Formula & Space group & Functional & Hole DOS mass m$_{dh}$ [m_e] \\
\hline
Li$_2$V(CO$_3$)(AsO$_4$) & P2$_1$ & ML-r2SCAN+U & 11.5 \\
Mg(NH$_3$)$_2$C$_2$O$_4$ & Pm & ML-r2SCAN+U+rVV10 & 6.7 \\
C6I2F4 & P21/c & ML-r2SCAN+rVV10 & 4.7 \\
C$_{12}$H$_{12}$AgNO$_3$Te & P2$_1$ & ML-r2SCAN+rVV10 & 5.6 \\
Mg$_3$Ta$_2$O$_8$ & R$\bar{3}$m & ML-DFT (r2SCAN) & 7.4 \\
H$_6$UO$_6$ & P2$_1$/c & ML-r2SCAN+rVV10 & 9.2 \\
Ra6Mo3O14 & P3 & ML-r2SCAN+U & 10.5 \\
NaAgSc$_2$O$_4$ & P2/m & ML-r2SCAN+rVV10 & 2.74 \\
Ce(OH)$_2$Br & P2$_1$/m & ML-r2SCAN+U & 24.2 \\
CsKZrTe$_3$ & Fdd2 & ML-r2SCAN+rVV10 & 1.35 \\
AgGaCr$_4$S$_8$ & F$\bar{4}$3m & ML-DFT (r2SCAN) & 6.0 \\
Fr$_2$Rb$_4$U$_2$MoO$_{12}$ & P2$_1$/c & ML-DFT (r2SCAN) & 6.6 \\
ZnSi$_8$S & R3m & ML-DFT (r2SCAN) & 1.00 \\
BaRaCo3F10 & P-3 & ML-r2SCAN+U & 26.9 \\
C12H14CdCl2N2 & C2/c & ML-r2SCAN+rVV10 & 6.3 \\
BiZn$_6$IO$_{12}$ & Pa$\bar{3}$ & ML-r2SCAN+rVV10 & 7.7 \\